Calculated results with some random noise added

4H-SiC, complex of substitutional Al on the Si sublattice and N replacing a C atom by approximate HSE06 → binding energy at E_F = mid-gap 0.86 eV